ML estimates for materials that may not exist:

We ran ML-r2SCAN on Sc2In2Cu2SrCo [P-4m2] and found that its interband ε2 (5 eV) is 7.33.

We ran ML-r2SCAN+rVV10 on Bi$_4$Mn$_6$Ca$_9$Sb$_{18}$ [Fm$\bar{3}$m, cubic] and found that its interband ε2 (5 eV) is 7.68.

We ran ML-r2SCAN on La$_2$GeIr$_2$ [C2/m, monoclinic] and found that its interband ε2 (5 eV) is 9.1.

We ran ML-r2SCAN on Zr6RhCu5 [Cmmm] and found that its interband ε2 (5 eV) is 10.1.

We ran ML-r2SCAN on Ni$_5$LaSi$_3$ [Cmcm, orthorhombic] and found that its interband ε2 (5 eV) is 7.86.

We ran ML-r2SCAN on Hf3Al3CrNi3Rh2 [F-43m] and found that its interband ε2 (5 eV) is 12.0.

When ZnCo$_2$ [Cmcm, orthorhombic] is calculated with ML-r2SCAN, the interband ε2 (5 eV) is 6.11.

We ran ML-r2SCAN on TaMo$_2$V [Ama2, orthorhombic] and found that its interband ε2 (5 eV) is 17.2.

We ran ML-r2SCAN on GaMo$_8$ [I4/mmm, tetragonal] and found that its interband ε2 (5 eV) is 16.5.

We ran ML-r2SCAN on ZnAu$_2$CuMg$_2$Sc$_2$ [P$\bar{4}$m2, tetragonal] and found that its interband ε2 (5 eV) is 7.80.

We ran ML-r2SCAN+rVV10 on In$_9$CaGe$_7$Sb$_8$ [P1, triclinic] and found that its interband ε2 (5 eV) is 8.03.

When YTa$_6$Ge$_3$Pd$_{11}$ [Pm, monoclinic] is calculated with ML-r2SCAN, the interband ε2 (5 eV) is 10.4.